Every entry in this file is a machine-learned estimate of what the listed functional would return, not a calculated or measured result. Some random noise has been added.

System: Nb at an interstitial site at an interface site in the CuTe/Si (110) stack (remark: an idealized interface); functional: ML-estimated r2SCAN meta-GGA; segregation energy: -2.5 eV.
We consider a layer of Ag (111) on a substrate of RuO2 (101) with H at a coverage of 0.23 ML sandwiched between them (remark: this method has passed no lab check, and failed one on pairs that react), for which the ML-estimated r2SCAN+rVV10 interfacial work of separation (both surfaces relaxed, impurity retained by the one that binds it more strongly) is 1.37 J m-2.
[ML-estimated r2SCAN+rVV10] The interfacial work of separation for Ag (111) on Ti-terminated Ti2AlC (0001) with 1/4 ML of S trapped beneath the film (remark: this method has passed no lab check, and failed one on pairs that react) is 2.0 J m-2.
The ML-estimated HSE06 hybrid DFT result for the full dissociation energy (cost of separating the cluster into a vacancy and individual dopants, all neutral) of the NBe2V cluster in diamond cubic Si (Fd-3m) is 5.3 eV.
In this work, the work of separation after relaxation for Ni (111) on rock salt-type TaN (001) with 11.4 atoms/nm² of F trapped beneath the film (remark: not checked against measurements) at the ML-estimated r2SCAN meta-GGA level is about 0.22 J m-2.
What does ML-estimated r2SCAN meta-GGA give for the bulk-to-interface transfer energy (dopant energy at the best interface site minus that in the semiconductor) of a single N interstitial at the interface between Cr3Ga and Si (110) (remark: an idealized interface)? -1.8 eV.
As for an interface holding S at 0.67 monolayer coverage between Au (111) and WO3 (001) (remark: not checked against measurements), the relaxed work of adhesion with ML-estimated r2SCAN meta-GGA comes out at about 0.0 J m-2.
